1. tetragonal AuLa4RhY2 in No. 124: ML-r2SCAN minimum unscreened plasma energy over polarizations 2.29 eV
2. cubic O3Tb2: ML-r2SCAN ionic permittivity 9.3
3. SrAuSnF7 in Pma2: ML-r2SCAN predicted lowest direct bandgap 1.95 eV
4. rhombohedral NbV2W2 in No. 166: ML-r2SCAN spectral reflectance R(λ) at 450 nm 55.0 %
5. monoclinic Au4Ge3P4Si in No. 5: ML-r2SCAN hole DOS effective mass 0.72 m0
6. YBi2Cu2O4S2 in I4/mmm: ML-r2SCAN+rVV10 Debye sound velocity vD 2.78 km s⁻¹
7. amorphous In0.63Al0.37O1.5: ML-r2SCAN+rVV10 (remark: a learned potential made the glass) mean bond length 2.042 Å
8. trigonal Mn3Si2Te6 in No. 163: ML-r2SCAN+rVV10 maximum spin moment within an atomic sphere 4.46 Bohr magnetons
9. monoclinic Ag7Ba14PtSr7 in No. 3: ML-r2SCAN daylight transmittance of a 10 nm film 55.7 %
10. monoclinic CrCu4O6Ti in No. 8: ML-r2SCAN+U and HSE06 largest thin-film piezoelectric coefficient e31,f 0.44 C m⁻²
11. monoclinic BaGa6S8Se16Te3Zn2 in No. 12: ML-r2SCAN + spin-orbit coupling r2SCAN band gap with spin-orbit coupling 1.38 eV
12. monoclinic BiCu2Pd8 in No. 12: ML-r2SCAN rms Fermi velocity ⟨v_F²⟩^(1/2) 3.86 ×10⁵ m/s
13. triclinic Bi12O28ReTa3 in No. 1: ML-r2SCAN first-order pressure coefficient of the electronic gap -16 meV/GPa
14. Sr2YTaO6 in Fm-3m: ML-r2SCAN predicted Eg^SOC 3.97 eV
15. monoclinic Ca5GeO4Se2 in No. 12, at 300 K: ML-r2SCAN+U phonon thermal conductivity parallel to c 2.24 W m⁻¹ K⁻¹
16. Cu6Sn3AsPd3Rh2 in R-3m: ML-r2SCAN E_form (SOC) -0.18 eV per atom
17. Y2MnPdC in P4/mmm: ML-r2SCAN fraction of incident sunlight absorbed by an opaque specimen 50.2 %
18. CaY3TlNi3 in P-6: ML-r2SCAN imaginary dielectric function ε2 (interband only) at 3 eV 11.3
19. triclinic C16H17ClO5S in No. 2: ML-r2SCAN + spin-orbit coupling r2SCAN band gap with spin-orbit coupling 3.37 eV
20. tetragonal Bi10In6Pt4Rh in No. 84: ML-r2SCAN+rVV10 maximum ρλ over the transport axes 28.4 ×10⁻¹⁶ Ω m²
21. PbBrF(001) (P4/nmm) on a CaCrO4(101) (I4_1/amd) substrate: ML-r2SCAN+rVV10 with HSE06 band edges conduction band lineup (PbBrF measured from CaCrO4) -0.62 eV
22. triclinic C24Cr2FeP6S3 in No. 1: ML-r2SCAN+U shifted to the HSE06 gap direct absorption coefficient at 589 nm 6.0 per μm
23. La3Ru2Cu in P4/mmm: ML-r2SCAN second-order elastic constant C11 128 GPa
24. monoclinic As4H6O10 in No. 14: ML-r2SCAN r²SCAN bandgap excluding SOC 4.72 eV